Machine-learning estimates, not calculations

## Zr9S2 (101)/Ta2N (10-10) interface
surrogate r2SCAN+rVV10 results
work of separation W_sep: 4.34 J/m2